Ba2BiV2O7(PO4) (P21/c); ML-r2SCAN; r2SCAN gap without the coupling: 3.49 eV
AlZn2SbO6 (R3); ML-r2SCAN; r2SCAN gap without the coupling: 2.90 eV
C9H7ClN2 (P-1); ML-r2SCAN; r2SCAN gap without the coupling: 2.86 eV
Ba3Ac2O5Se (I-4); ML-r2SCAN; r2SCAN gap without the coupling: 2.88 eV
C6I18Cl4N2Pd (P-1); ML-r2SCAN; r2SCAN gap without the coupling: 1.03 eV
C12Sr10O2 (P4/mcc); ML-r2SCAN; r2SCAN gap without the coupling: 1.42 eV
CdAg4H21C30O11F5 (Pmc21); ML-r2SCAN; r2SCAN gap without the coupling: 2.11 eV
Nb4V2Sb6H24C21 (Cc); ML-r2SCAN; r2SCAN gap without the coupling: 0.88 eV
Ca2ZrNb4O14 (P-3); ML-r2SCAN; r2SCAN gap without the coupling: 4.05 eV
SnTaO4 (C2); ML-r2SCAN; r2SCAN gap without the coupling: 2.16 eV
KCoZnH6 (P312); ML-r2SCAN; r2SCAN gap without the coupling: 2.08 eV
KClO3 (R3m); ML-r2SCAN; r2SCAN gap without the coupling: 5.53 eV
RaBe2As2 (I4/mmm); ML-r2SCAN; r2SCAN gap without the coupling: 0.68 eV
Pb2SiWO6 (Fm-3m); ML-r2SCAN; r2SCAN gap without the coupling: 0.49 eV
C8H8Cl2F2 (P21/c); ML-r2SCAN; r2SCAN gap without the coupling: 4.81 eV
Ca3Cd6Si2As12 (Pmc21); ML-r2SCAN; r2SCAN gap without the coupling: 0.67 eV
ZnTlP14 (Pnma); ML-r2SCAN; r2SCAN gap without the coupling: 0.92 eV
CaZnO2 (R3m); ML-r2SCAN; r2SCAN gap without the coupling: 2.43 eV
CsK4Cl5 (Immm); ML-r2SCAN; r2SCAN gap without the coupling: 5.65 eV
SrB2S4 (Cc); ML-r2SCAN; r2SCAN gap without the coupling: 3.13 eV
LaIBr2 (P21/m); ML-r2SCAN; r2SCAN gap without the coupling: 2.92 eV
BaAgScO3 (P21/m); ML-r2SCAN; r2SCAN gap without the coupling: 2.45 eV
Rb3Ba2PaS6 (C2/m); ML-r2SCAN; r2SCAN gap without the coupling: 2.41 eV
Cs4Sn7HgI4Br16 (P3); ML-r2SCAN; r2SCAN gap without the coupling: 1.86 eV
AgAlGeSe4 (I-4); ML-r2SCAN; r2SCAN gap without the coupling: 1.84 eV
PtSeO (R-3m); ML-r2SCAN; r2SCAN gap without the coupling: 0.68 eV
K2LiLuAs2 (Ibam); ML-r2SCAN; r2SCAN gap without the coupling: 1.80 eV
Sr3Si2O7 (P-4m2); ML-r2SCAN; r2SCAN gap without the coupling: 4.78 eV
AlAsSeS3 (P-1); ML-r2SCAN; r2SCAN gap without the coupling: 1.62 eV
GaAl3Ge2SbAs3 (R3m); ML-r2SCAN; r2SCAN gap without the coupling: 0.54 eV
CsRbNa2Ho2O5 (Cm); ML-r2SCAN (remark: 4f levels left out); r2SCAN gap without the coupling: 3.48 eV
C5H5ON3 (P-1); ML-r2SCAN; r2SCAN gap without the coupling: 3.18 eV